All results below come from a machine-learned surrogate that estimates what the named method would give; none is a calculation or measurement. Some random noise has been added.

The ML-estimated r2SCAN value of the segregation energy per atom (most stable interface position minus a position inside the semiconductor) for CuZn (relaxed from COD 9008814) on Si(111) with interstitial Ru at the interface (remark: an idealized interface) is -1.51 eV.
For the Fe3Si/Si(111) heterointerface hosting a substitutional Be atom (remark: an idealized interface), ML-estimated r2SCAN gives the segregation energy (minimum dopant energy over interface sites minus its energy within the semiconductor) as about -1.8 eV.
ML-estimated r2SCAN best-site segregation energy for interstitial C at the interface between GdSi and Si(110) (remark: an idealized interface): about -3.3 eV.
Note on the Nb/Si(001) interface with a single As atom replacing Si (remark: an idealized interface): segregation energy (best interface site versus semiconductor bulk, negative values favour pile-up) with ML-estimated r2SCAN is -0.9 eV.
In the ML-estimated r2SCAN description of the Au_i defect at the buried interface of V3Ge-covered Si(110) (remark: an idealized interface), the segregation energy (best interface site versus semiconductor bulk, negative values favour pile-up) is -2.9 eV.
When a single Cl interstitial placed at the Cr3Si (A15)-on-Si(110) interface (remark: an idealized interface) is treated with ML-estimated r2SCAN, the interface segregation energy is about -3.71 eV.
At the ML-estimated r2SCAN level, the segregation energy per dopant atom for interstitial S at the interface between CaGe (CrB type) and SiGe(001) (remark: an idealized interface) is -3.4 eV.
The ML-estimated r2SCAN prediction for the dopant segregation energy (positive if the dopant prefers the semiconductor interior to every interface site) of the Mg-on-Si substitution in the interfacial region of Zr3Cu4Si2/Si(110) (remark: an idealized interface) is -2.6 eV.
For the best-site segregation energy for a substitutional Be atom at the interface of Ag on Ge(001) (remark: an idealized interface), the ML-estimated r2SCAN value is -0.8 eV.
The segregation energy (minimum dopant energy over interface sites minus its energy within the semiconductor) that ML-estimated r2SCAN assigns to the Ta_i defect at the junction of Ga (α-gallium) and Si(111) (remark: an idealized interface) is -2.7 eV.
[ML-estimated r2SCAN] The segregation energy per dopant atom for an extra Au atom between lattice sites in the interfacial region of Er/SiGe(001) (remark: an idealized interface) is about -3.6 eV.
We report the ML-estimated r2SCAN interface segregation energy (referenced to the dopant inside the semiconductor, negative if the best interface site attracts it) for the C-on-Si substitution in the interfacial region of Be5Au (relaxed from COD 1510596)/Si(001) (remark: an idealized interface) as about -0.67 eV.
Applied to the Cd (hcp)/Si(001) interface with an interstitial N atom (remark: an idealized interface), ML-estimated r2SCAN gives the energy of segregation (dopant at the optimal interface site minus dopant in the semiconductor) as -1.3 eV.
The ML-estimated r2SCAN number for the segregation energy of one Co atom in an interstitial position at the interface of Si(001) with an overlayer of NbCo2Ga (remark: an idealized interface) is -2.1 eV.
Within ML-estimated r2SCAN, the segregation energy (dopant energy at the best interface site minus that inside the semiconductor) for a single Na interstitial at the SiGe(110) face beneath a layer of ZrGe (remark: an idealized interface) comes to about -1.2 eV.
